Q: What does ML-r2SCAN+rVV10 give for CsCaAsS4 [P2_1/m]?
A: The CBM effective mass is 0.87 mₑ.